S-doped Al at 800 K by ML-DFT-r2SCAN → free energy of segregation to grain boundaries -1.03 eV
K in Ru at 450 K by ML-DFT-r2SCAN → free energy of segregation to grain boundaries -1.76 eV